Predictions of a model fitted to DFT for known or invented materials (not calculations)

Crystal & Symmetry & Method & Average electron effective mass [m_0] \\
\hline
CsRbNi(CN)$_{4}$ & C2/c & ML-r²SCAN & 9.9 \\